Estimated by a model fitted to DFT

1. Cd(0001)/AlP(110) interface: ML-predicted r²SCAN+rVV10 (remark: this method failed a lab check: work of separation) work of separation 0.65 J/m²
2. orthorhombic BiVO$_4$(010)/BaSb$_2$O$_6$(10-11) interface: ML-predicted r²SCAN+rVV10 work of separation 0.93 J/m²
3. Mo$_3$B$_2$(201)/TaB$_2$(10-11) interface: ML-predicted r²SCAN+rVV10 work of separation 4.28 J/m²
4. film of Be(0001) on orthorhombic perovskite-structured CaSnO$_3$(001): ML-predicted r²SCAN+rVV10 (remark: this method failed a lab check: a work of adhesion's change between two substrates) work of separation 2.65 J/m²
5. Fm-3m PbSe(110) on Pnma CaTiO3(001): ML-predicted r²SCAN+rVV10 work of separation 0.51 J/m²
6. film of Li(110) on Sn-ended orthorhombic perovskite-structured CaSnO$_3$(010): ML-predicted r²SCAN+rVV10 (remark: this method failed a lab check: a work of adhesion's change between two substrates) work of separation 3.14 J/m²
7. LaPb$_3$(100)/t-HfO$_2$(100) interface: ML-predicted r²SCAN+rVV10 (remark: this method failed a lab check: work of separation) work of separation 1.19 J/m²
8. Pm-3m ZrIr3(110) on I4/m Ti4O5(101): ML-predicted r²SCAN+rVV10 work of separation 5.64 J/m²